# Properties predicted by machine learning for possibly hypothetical materials

Calculations on the triclinic C13H14N4O4(102) surface in P-1 (from the bulk band edges) with ML-r2SCAN+U yield an ionization potential of 5.60 eV.
Calculations on Sr3MoTe5 in P-1 with ML-DFT-r2SCAN yield a compression modulus of 29.8 GPa.
With ML-DFT-r2SCAN, we obtain for tetragonal K2Na4Be2O5 (potassium sodium beryllium oxide) in P42/mnm an optical permittivity ε_opt of 2.63.
With ML-r2SCAN with HSE06 band edges, we obtain for Ni_Zr in hexagonal Zr2N2Se in P63/mmc (remark: further charges may be stable) an ε(0/-) − Ev of 0.18 eV.
Calculations on Nb3Ir on O-terminated diamond(001) with ML-r2SCAN with HSE06 band edges (remark: this method failed a lab check) yield a φBn of 3.35 eV.
Calculations on hexagonal Y-Sc-Ag compound YScAg4 in P6/mmm with ML-DFT-r2SCAN yield a shear modulus G of 25.1 GPa.
Calculations on the HgxZn1−xTe (x = 0.25)–Al0.8125Ga0.1875As0.0625Sb0.9375 heterointerface (substrate: GaSb(001)) with ML-HSE06+SOC (remark: this method failed a lab check) yield a conduction band discontinuity ΔEc (positive if higher in the second layer) of 0.35 eV.
With ML-r2SCAN+rVV10, we obtain for triclinic C24F22I6S6 in P-1 an estimated energy band gap of 1.98 eV.
With ML-DFT-r2SCAN, we obtain for tetragonal Y-Zn compound YZn11 in I41/amd a free-carrier plasma frequency of 4.10 eV.
With ML-DFT-r2SCAN, we obtain for triclinic LiNaS2O7 in P-1 a r2SCAN high-frequency relative permittivity of 2.27.
Calculations on the (111) surface of Mg3CrSn6Ir4 in Fm-3m with ML-DFT-r2SCAN yield a workfunction of 4.05 eV.
With ML-DFT-r2SCAN, we obtain for trigonal TiNiF6 (titanium nickel fluoride) in P321 an estimated energy band gap of 2.72 eV.